Surrogate-model predictions

ML-predicted r2SCAN+rVV10 gives Pm-3m TiRu(110) on Cmcm CaAg(111) a work of separation W$_{sep}$ of 2.4 J/m².

ML-predicted r2SCAN+rVV10 predicts that NiGe(011)/NbRu(110) has a work of separation W$_{sep}$ of 3.7 J/m².

ML-predicted r2SCAN+rVV10 predicts that TiH$_{2}$(101)/KCl(100) (remark: this method failed a lab check: work of separation) has a work of separation W$_{sep}$ of 0.2 J/m².

ML-predicted r2SCAN+rVV10 predicts that HoS(100)/Ta(100) has a work of separation W$_{sep}$ of 2.2 J/m².

ML-predicted r2SCAN+rVV10 predicts that Ta$_{3}$Al$_{2}$C(110)/B(11$\bar{2}$0) (remark: this method failed a lab check: work of separation) has a work of separation W$_{sep}$ of 4.1 J/m².

ML-predicted r2SCAN+rVV10 predicts that P6/mmm YB2(10-10) on Fd-3m LiGa(111) has a work of separation W$_{sep}$ of 3 J/m².

ML-predicted r2SCAN+rVV10 predicts that PtTe(0001)/Nb$_{5}$N$_{6}$(0001) has a work of separation W$_{sep}$ of 1.7 J/m².

ML-predicted r2SCAN+rVV10 predicts that ZrS(001)/ScSb(100) has a work of separation W$_{sep}$ of 0.7 J/m².